Calculated results with some random noise added

Within approximate HSE06, Ge on Si's site next to P on Si's site in diamond cubic Si (space group Fd-3m) is found to have a defect-pair binding energy for Ge_Si(0) + P_Si(+1) → Ge_Si–P_Si(+1) of -0.13 eV.
Ge on Ga's site next to a vacancy of N in hexagonal GaN was studied in approximate HSE06, where its neutral complex dissociation energy equals 0.96 eV.
A complex of boron replacing a silicon atom and phosphorus replacing a silicon atom in hafnon, HfSiO4 was studied in approximate HSE06, where its pair binding energy (B_Si(0) + P_Si(+1) → B_Si–P_Si(+1)) equals -0.22 eV.
The Hf_La-N_O complex in hexagonal La2O3 was studied in approximate HSE06 (remark: a level of Hf_La–N_O(-1) may be missing; a level of Hf_La(0) may be missing), where its binding energy of the pair in charge state -1 equals 0.6 eV.
The C-on-O substitution directly beside S substituting for O in monoclinic HfO2 was studied in approximate HSE06 (remark: a level of C_O–S_O may be missing), where its energy gain upon C_O(0) + S_O(0) → C_O–S_O(0) equals 1.57 eV.
Within approximate HSE06, the nearest-neighbour configuration of the Zn_Al substitutional defect and the Ga-on-Al substitution in corundum (Al2O3) is found to have a thermodynamic charge transition level (+1/0) from the valence band of 0.48 eV.
Within approximate HSE06, the C_Si-V_N pair in β-Si3N4 (space group P63/m) (remark: C_Si–v_N can rearrange into a lower defect) is found to have a +1/0 level relative to the VBM of 3.45 eV.
Within approximate HSE06, As on Si's site next to Be on Si's site in 4H-SiC is found to have an energy of the 0/-1 transition above the valence band top of 0.51 eV.
A complex of indium replacing a tin atom and nitrogen in place of one oxygen atom in tetragonal rutile SnO2 was studied in approximate HSE06, where its defect-pair binding energy for In_Sn(-1) + N_O(0) → In_Sn–N_O(-1) equals -0.57 eV.
The 1NN complex of Li occupying one Ga site with Li substituting for Ga in monoclinic Ga2O3 was studied in approximate HSE06 (remark: the host may rearrange around Li_Ga–Li_Ga(+2)), where its binding energy for E_F pinned at the host's own trapped hole's level equals 1.96 eV.
Germanium on the zirconium site next to a vacancy on the oxygen site in monoclinic ZrO2 (space group P21/c) was studied in approximate HSE06, where its energy lowering upon pairing, Ge_Zr(0) + v_O(+2) → Ge_Zr–v_O(+2) equals 0.71 eV.
Within approximate r2SCAN, Ti(i) with charge +4 in bixbyite Y2O3 (remark: r2SCAN's barrier changed by -0.51 eV from the smaller supercell to the larger, so it may not be converged in the cell's size) is found to have a rate-limiting migration barrier (in all three dimensions) of 2.22 eV.